# Predictions of a model fitted to DFT for real and hypothetical materials (not simulated directly)

* Nb4AsN2 [I4/mmm], (100) face: ML-RPBE ΔE_ads(CH3) at the RPBE level 0.35 eV
* ScNb10SiAsP6 [P-3], (2-1-11) surface: ML-RPBE ΔE_ads(CO) at the RPBE level -1.98 eV
* Bi7Cu8GeTe16 [Pm], (001) face: an ML model of the study of adsorption in HSE06 (starting from r²SCAN's structures) HSE06 ΔE_ads(Cl) -0.19 eV
* LaY2Mg3 [P-4m2], (001) face: an ML model of the study of adsorption in HSE06+D4 (starting from r²SCAN's structures) oxygen adsorption energy E_ads at the HSE06-D4 level -3.14 eV
* SnPt [P4/nmm], (001) face: ML-RPBE ΔE_ads(CO) at the RPBE level -0.15 eV
* MgSnO [Pmmm], (011) face: an ML model of the study of adsorption in HSE06 (starting from r²SCAN's structures) HSE06 ΔE_ads(F) -1.50 eV
* LaYTeO5 [Immm], (011) face: an ML model of the study of adsorption in HSE06+D4 (starting from r²SCAN's structures) energy of adsorption of CO from the D4-corrected HSE06 hybrid functional -0.53 eV
* Ti2Si [P-62m], (20-21) face: an ML model of the study of adsorption in HSE06 (starting from r²SCAN's structures) HSE06 ΔE_ads(O) -3.59 eV
* La8SnAs5 [I-4], (102) face: an ML model of the study of adsorption in HSE06+D4 (starting from r²SCAN's structures) energy of adsorption of H2O from the D4-corrected HSE06 hybrid functional -1.16 eV
* Cu2Nb2C [P-3m1], (0001) face: an ML model of the study of adsorption in HSE06 (starting from r²SCAN's structures) HSE06 ΔE_ads(O) 0.63 eV
* MgNiZn2 [I4/mmm], (001) face: ML-RPBE ΔE_ads(NH2) at the RPBE level -0.30 eV
* Mn2MoO6 [P42/mnm], (001) surface: ML-RPBE adsorption energy of atomic hydrogen at the GGA-RPBE level -0.66 eV
* SmRu2Si2 [P4/nmm], (112) surface: an ML model of the study of adsorption in HSE06 (starting from r²SCAN's structures) ΔE_ads(CO) at the HSE06 level -2.46 eV
* Ti6AuMo [Pm-3], (211) face: ML-DFT (r2SCAN) ΔE_H* (r2SCAN) -1.22 eV
* TlV8Cu14As2 [Pm], (001) face: ML-RPBE adsorption energy of atomic hydrogen at the GGA-RPBE level 0.10 eV
* Mg2Zn2Sn [Cmmm], (131) face: ML-RPBE ΔE_ads(CH3) at the RPBE level 0.85 eV
* TaBO4 [I-4], (121) face: an ML model of the study of adsorption in HSE06+D4 (starting from r²SCAN+rVV10's structures) hydrogen adsorption energy E_ads at the HSE06-D4 level 0.70 eV
* Pr4VSe3 [I4/mmm], (001) face: ML-RPBE adsorption energy of atomic nitrogen at the GGA-RPBE level -1.11 eV
* La2InO5 [P2_1/c], (10-1) face: ML-RPBE ΔE_ads(CO) at the RPBE level -0.68 eV
* Ga6N5 [C2/m], (131) face: ML-RPBE ΔE_ads(CO) at the RPBE level -0.78 eV
* Ni2InO4 [Fd-3m], (311) surface: ML-RPBE ΔE_ads(COOH) at the RPBE level -1.08 eV
* Al4GaGe [Pnma], (100) face: ML-RPBE ΔE_ads(CO) at the RPBE level -0.38 eV
* ZnIn2SnO6 [Pna2_1], (110) face: an ML model of the study of adsorption in HSE06 (starting from r²SCAN's structures) ΔE_ads(H2O) at the HSE06 level -1.01 eV
* Y6Ge5 [C2/m], (023) surface: ML-DFT (r2SCAN) ΔE_N* (r2SCAN) -2.06 eV
* TaNbCSe2 [P3m1], (0001) face: ML-DFT (r2SCAN) ΔE_N* (r2SCAN) 2.38 eV
* Y4CrIn4Ga8 [I4_1md], (310) face: ML-RPBE adsorption energy of atomic hydrogen at the GGA-RPBE level -0.30 eV
* RuNi [P2_13], (110) face: ML-RPBE adsorption energy of atomic sulfur at the GGA-RPBE level -2.07 eV
* Hf3H [P-3m1], (10-11) face: ML-RPBE ΔE_ads(H2O) at the RPBE level -0.77 eV
* YPdGe [Imm2], (031) face: ML-RPBE adsorption energy of atomic oxygen at the GGA-RPBE level -1.55 eV
* MgSc5Se8 [F-43m], (110) surface: ML-DFT (r2SCAN) ΔE_Cl* (r2SCAN) -2.16 eV
* MoRh3 [I4/mmm], (112) face: ML-DFT (r2SCAN) ΔE_Cl* (r2SCAN) -1.81 eV
* Ag34Zn12C11 [Amm2], (010) surface: ML-BEEF-vdW, on RPBE's structures ΔE_CO* (BEEF-vdW) -0.34 eV